# Approximate values from a learned model for materials that may not exist (not calculations)

Task: estimate the ML-r2SCAN meta-GGA result for Cu4KGe2 [R-3m, #166].
Answer: sunlight absorbed by an opaque piece 39 %